# Properties predicted by machine learning for real and hypothetical materials (not calculations)

With ML-HSE, we obtain for vanadium at the W position in Ba3 O9 W2 [R-3c, #167] (remark: further charges may be stable) a (0/−) level relative to the valence band maximum of 1.26 eV. With ML-r²SCAN, from the Fermi surface, we obtain for B12 Nb1 V2 Y3 [P4mm, #99] a mean plasma frequency of 2.72 eV. With ML-r²SCAN, we obtain for amorphous Zr68Al15Ti11Hf6 oxide (remark: a learned potential made the glass) a low-frequency dielectric constant of 21.7. Calculations on a neutral I vacancy (VI) in As2 I3 Sb1 Sr12 Te6 [I4/mmm, #139] (in the iodine-rich limit) with ML-r²SCAN+rVV10 yield an E_form of 3.96 eV.